Estimates for ideal, clean interfaces

Within ML-r2SCAN+rVV10, P6/mmm YSi2(11-20) on F-43m GaP(110) (remark: this method failed a lab check: work of separation) is found to have a work of separation of 0.94 J/m².

Within ML-r2SCAN+rVV10, Zr₃Te(100) (I4̄) on CdF₂(110) (Fm3̄m) (remark: this method failed a lab check: work of separation) is found to have a work of separation of 2.48 J/m².

W(100) (Im3̄m) on TaS₂(0001) (P6₃/mmc) was studied in ML-r2SCAN+rVV10, where its work of separation equals 2.9 J/m².

F-43m ZnS(111)A on R-3m Sb2Te3(0001) was studied in ML-r2SCAN+rVV10, where its work of separation equals 0.26 J/m².

Within ML-r2SCAN+rVV10, V₅Si₃(110) (I4/mcm) on AlF₃(101̄4) (R3̄c) (remark: this method failed a lab check: work of separation) is found to have a work of separation of 1.25 J/m².

RuAl(110) (Pm3̄m) on YRh₂(110) (Fd3̄m) was studied in ML-r2SCAN+rVV10, where its work of separation equals 4.04 J/m².

Ta₃AlC₂(0001) (P6₃/mmc) on BaSb₂O₆(101̄1) (P3̄1m) was studied in ML-r2SCAN+rVV10 (remark: this method failed a lab check: work of separation), where its work of separation equals 3.21 J/m².

Within ML-r2SCAN+rVV10, Pa-3 PdSb2(110) on P213 RhSi(110) is found to have a work of separation of 2.02 J/m².

Within ML-r2SCAN+rVV10, TaAs₂(201̄) (C2/m) on LuN(100) (Fm3̄m) (remark: this method failed a lab check: work of separation) is found to have a work of separation of 1.3 J/m².

Within ML-r2SCAN+rVV10, CuSbS₂(001) (Pnma) on OsP₂(101) (Pnnm) is found to have a work of separation of 1.23 J/m².

Within ML-r2SCAN+rVV10, NiAl(110) (Pm3̄m) on AgGaTe₂(110) (I4̄2d) (remark: this method failed a lab check: work of separation) is found to have a work of separation of 1.21 J/m².

Within ML-r2SCAN+rVV10, CoB(001) (Pnma) on Ti₆O(0001) (P3̄1c) is found to have a work of separation of 6.4 J/m².

Within ML-r2SCAN+rVV10, P6/mmm ThNi2(0001) on I4/mmm Ba2ZrS4(001) (remark: this method failed a lab check: work of separation) is found to have a work of separation of 1.49 J/m².

Within ML-r2SCAN+rVV10, ZrSi₂(001) (Cmcm) on Bi₂Ti₄O₁₁(100) (C2/c) (remark: this method failed a lab check: work of separation) is found to have a work of separation of 0.95 J/m².

Within ML-r2SCAN+rVV10, Fd-3m HfMo2(111) on I4/mmm MoSi2(101) is found to have a work of separation of 4.55 J/m².

Within ML-r2SCAN+rVV10, Cu₃Al(100) (Pmmn) on SnSb₂Te₄(0001) (R3̄m) (remark: this method failed a lab check: work of separation) is found to have a work of separation of 0.82 J/m².

Within ML-r2SCAN+rVV10, PtSi(011) (Pnma) on Fe(110) (Im3̄m) is found to have a work of separation of 3.36 J/m².

Within ML-r2SCAN+rVV10, Nb₂AlC(0001) (P6₃/mmc) on Li₂Te(111) (Fm3̄m) (remark: this method failed a lab check: work of separation) is found to have a work of separation of 1.2 J/m².

Within ML-r2SCAN+rVV10, Pt₂Si(112) (I4/mmm) on TiSi₂(001) (Cmcm) is found to have a work of separation of 2.84 J/m².

Within ML-r2SCAN+rVV10, Ni₃Se₂(101̄1) (R32) on ZrSiO₄(110) (I4₁/amd) (remark: this method failed a lab check: work of separation) is found to have a work of separation of 0.41 J/m².

Within ML-r2SCAN+rVV10, Be(101̄1) (P6₃/mmc) on GaN(101̄0) (P6₃mc) (remark: this method failed a lab check: work of separation) is found to have a work of separation of 2.13 J/m².

Within ML-r2SCAN+rVV10, W₂C(010) (Pbcn) on SrCaGe(001) (Pnma) (remark: this method failed a lab check: work of separation) is found to have a work of separation of 2.17 J/m².

Within ML-r2SCAN+rVV10, Fe₃Al(100) (Fm3̄m) on ZrSiO₄(110) (I4₁/amd) (remark: this method failed a lab check: work of separation) is found to have a work of separation of 1.36 J/m².

Within ML-r2SCAN+rVV10, Os(101̄1) (P6₃/mmc) on Co₃O₄(111) (Fd3̄m) (remark: this method failed a lab check: work of separation) is found to have a work of separation of 3.43 J/m².